ML-r²SCAN gives a (12-32) slab of NbV2W2 (R-3m) a surface formation energy of 3.2 J/m2.